Surrogate-model predictions

compound; functional; remark; ideal work of separation [J/m2]
orthorhombic BaPdS2 (110) covered by A15 Cr3Si (110); ML-estimated r²SCAN+rVV10; this method failed a lab check: work of separation; 2.38
tetragonal TiGa3 (001) covered by monoclinic Nb2Se (100); ML-estimated r²SCAN+rVV10; -; 2.26
P4/mmm PdHg(110) on P-6m2 ZrTe(10-10); ML-estimated r²SCAN+rVV10; -; 0.84
cubic SrMg (110) covered by MAX-phase Ti2GaN (0001); ML-estimated r²SCAN+rVV10; -; 2.25
Pm-3m SrMg(100) on F-43m ZnSe(110); ML-estimated r²SCAN+rVV10; this method failed a lab check: work of separation; 1.22
Fm-3m PrH2(111) on R-3c InF3(0001); ML-estimated r²SCAN+rVV10; this method failed a lab check: work of separation; 2.16
P63/mmc CuS(0001) on I-42d ZnCN2(110); ML-estimated r²SCAN+rVV10; this method failed a lab check: work of separation; 0.6
Cmcm TiSi2(010) on P63/mmc Er(10-11); ML-estimated r²SCAN+rVV10; -; 3.47
trigonal BaZnO2 (10-10) covered by monoclinic PbTi3O7 (001); ML-estimated r²SCAN+rVV10; -; 1.79
ferroelectric orthorhombic HfO2 (210) covered by rhombohedral Ti2O3 (01-12); ML-estimated r²SCAN+rVV10; this method failed a lab check: work of separation; 2.28
rhombohedral As (0001) covered by orthorhombic YGe (010); ML-estimated r²SCAN+rVV10; -; 1.17
3R-CuCrO2 (11-20) covered by hexagonal Zr (0001); ML-estimated r²SCAN+rVV10; this method failed a lab check: work of separation; 3.31
I4/mmm In(001) on Pnma TiSi(110); ML-estimated r²SCAN+rVV10; -; 1.68
SiO2 (101) (P4_12_12) covered by trigonal MgI2 (0001); ML-estimated r²SCAN+rVV10; -; 0.41
tetragonal NiSi3P4 (100) covered by orthorhombic MgTi2O5 (110); ML-estimated r²SCAN+rVV10; -; 0.72
P4/mbm Nb3Si2(110) on Pnma BaCl2(100); ML-estimated r²SCAN+rVV10; this method failed a lab check: work of separation; 1.02
P42/mnm MgSb2O6(001) on P42/mnm CoF2(110); ML-estimated r²SCAN+rVV10; -; 1.46
Fm-3m Cu(100) on I-42d CuBS2(103); ML-estimated r²SCAN+rVV10; this method failed a lab check: work of separation; 1.4
Fm-3m Pt(111) on R-3c Ti2O3(0001); ML-estimated r²SCAN+rVV10; -; 3.31
Pnma SrCO3(101) on Fm-3m Rb2TeCl6(100); ML-estimated r²SCAN+rVV10; -; 0.26
orthorhombic Sr3As4 (110) covered by rock-salt ThGe (100); ML-estimated r²SCAN+rVV10; this method failed a lab check: work of separation; 1.11
rutile-type CoF2 (100) covered by cubic BaMoO3 (110); ML-estimated r²SCAN+rVV10; this method failed a lab check: work of separation; 1.89
orthorhombic Nb2C (100) covered by monoclinic HfTe3 (001); ML-estimated r²SCAN+rVV10; -; 2.24
corundum-type Mg4Nb2O9 (0001) covered by antifluorite Be2C (111); ML-estimated r²SCAN+rVV10; -; 1.61